Rough figures, taken from calculations and perturbed at random

The Zr–H complex (Zr$_\text{Hf}$–H$_\text{i}$) in monoclinic HfO$_2$ (P2$_1$/c) was studied in approximate HSE06, where its transition level ε(+/−) measured from the VBM equals 4.18 eV.
Within approximate HSE06, the Sc–Sr complex (Sc$_\text{Hf}$–Sr$_\text{Hf}$) in HfZrO$_4$ (Pc) (compositionally ordered alloy) is found to have a transition level ε(−/3−) measured from the VBM of 1.48 eV.
Within approximate HSE06, the Li–Li complex (Li$_\text{Al}$–Li$_\text{Al}$) in wurtzite AlN (remark: the host may rearrange around Li_Al–Li_Al(0); Li_Al–Li_Al can rearrange into a lower defect) is found to have a transition level ε(0/−) measured from the VBM of 1.96 eV.
Within approximate HSE06, the Ge–La complex (Ge$_\text{Zr}$–La$_\text{Zr}$) in baddeleyite (ZrO$_2$) is found to have a transition level ε(0/−) measured from the VBM of 0.97 eV.